Machine-learning estimates, not calculations

Within ML-predicted HSE06, La on W's site next to interstitial H in 2H-WSe2 [P63/mmc] is found to have a pair binding energy (positive if bound) for La_W (q = -1) + Hᵢ (q = +1) → (La_W–Hᵢ) (q = 0) of 0.86 eV. A nearest-neighbor Li_Al–C_O pair in alpha-Al₂O₃ [No. 167] was studied in ML-estimated HSE06, where its pair binding energy (positive if bound) for C_O (q = +3) + Li_Al (q = -2) → (C_O–Li_Al) (q = +1) equals 3.62 eV. Within estimated HSE06, C on O's site next to a vacancy of Sn in rutile SnO2 [P42/mnm] is found to have a pair binding energy (positive if bound) for neutral pair from neutral constituents of 7.64 eV. Within ML-predicted HSE06, Fe on B's site next to O on N's site in h-BN [P63/mmc] is found to have a pair binding energy (positive if bound) for E_F at the CBM of 2.38 eV. Within ML-estimated HSE06, a nearest-neighbor In_Ga–C_Sb pair in zinc-blende GaSb is found to have a pair binding energy (positive if bound) for neutral pair from neutral constituents of 0.18 eV. Within surrogate HSE06, a nearest-neighbor Te_O–Re_Ce pair in ceria (CeO₂) [No. 225] (remark: shallow levels aren't counted) is found to have an E(5+/7+) - E_VBM of 0.61 eV. Within ML-predicted r2SCAN, Te migration by the interstitial mechanism in AlAs [F-43m] (zinc-blende, charge 0) is found to have a migration barrier of 1.09 eV. Within estimated HSE06, a nearest-neighbor Coᵢ–Sn_In pair in bixbyite In₂O₃ is found to have a pair binding energy (positive if bound) for neutral pair from neutral constituents of -0.43 eV. A nearest-neighbor Nᵢ–Te_O pair in m-ZrO₂ was studied in ML-HSE06 (remark: shallow levels aren't counted), where its E(6+/7+) - E_VBM equals 0.52 eV. Y on Ga's site next to a vacancy of Ga in zinc-blende GaAs [F-43m] was studied in ML-predicted HSE06 (remark: shallow levels aren't counted), where its E(3-/2-) - E_VBM equals 0.72 eV. Co-vacancy-assisted migration of Co-site Se in Co [No. 194] (hcp) was studied in ML-estimated r2SCAN, where its migration barrier equals 0.85 eV. Al on Ga's site next to Na on Ga's site in zinc-blende GaP [F-43m] was studied in estimated HSE06 (remark: shallow levels aren't counted), where its E(-/0) - E_VBM equals 0.24 eV. Within ML-predicted HSE06, a nearest-neighbor Li_Hf–C_O pair in monoclinic HfO₂ is found to have a pair binding energy (positive if bound) for C_O (q = +6) + Li_Hf (q = -1) → (C_O–Li_Hf) (q = +5) of 4.37 eV. Within estimated HSE06, a nearest-neighbor Beᵢ–Ge_Si pair in α-quartz SiO₂ [No. 154] (remark: shallow levels aren't counted) is found to have an E(+/2+) - E_VBM of 3.9 eV. Within ML-estimated r2SCAN, Sn interstitial migration in Mg1 O1 [No. 225] (rock-salt, charge state 0) is found to have a migration barrier of 0.87 eV. A nearest-neighbor S_Te–Be_Zn pair in Te1 Zn1 [No. 216] was studied in ML-HSE06, where its pair binding energy (positive if bound) for Be_Zn (q = 0) + S_Te (q = 0) → (Be_Zn–S_Te) (q = 0) equals 0.01 eV. Within estimated HSE06, a nearest-neighbor Niᵢ–P_Si pair in hafnon (HfSiO₄) is found to have a pair binding energy (positive if bound) for P_Si (q = -1) + Niᵢ (q = 0) → (P_Si–Niᵢ) (q = -1) of 1.18 eV. A nearest-neighbor Se_C–O_C pair in cubic diamond (C) was studied in surrogate HSE06, where its pair binding energy (positive if bound) for O_C (q = -2) + Se_C (q = 0) → (O_C–Se_C) (q = -2) equals 5.29 eV. Within ML-predicted HSE06, Si on Al's site next to interstitial Mn in wurtzite AlN [P63mc] is found to have a pair binding energy (positive if bound) for neutral pair from neutral constituents of 1.08 eV. Within ML-HSE06, a nearest-neighbor Coᵢ–F_O pair in romarchite (SnO) is found to have a pair binding energy (positive if bound) for F_O (q = +1) + Coᵢ (q = +1) → (F_O–Coᵢ) (q = +2) of -0.16 eV. A nearest-neighbor P_Al–Ag_Al pair in rhombohedral LaAlO₃ [No. 167] was studied in surrogate HSE06, where its pair binding energy (positive if bound) for neutral pair from neutral constituents equals 7.28 eV. Within ML-estimated HSE06, a nearest-neighbor Re_Ga–Be_Ga pair in β-Ga₂O₃ is found to have a pair binding energy (positive if bound) for Be_Ga (q = -1) + Re_Ga (q = +3) → (Be_Ga–Re_Ga) (q = +2) of 1.32 eV. A nearest-neighbor Ta_Be–N_O pair in wurtzite BeO [No. 186] was studied in ML-estimated HSE06, where its pair binding energy (positive if bound) for neutral pair from neutral constituents equals 6.01 eV. Ga on La's site next to interstitial Li in hexagonal La2O3 [P-3m1] was studied in ML-predicted HSE06, where its pair binding energy (positive if bound) for Ga_La (q = -2) + Liᵢ (q = +1) → (Ga_La–Liᵢ) (q = -1) equals 0.82 eV.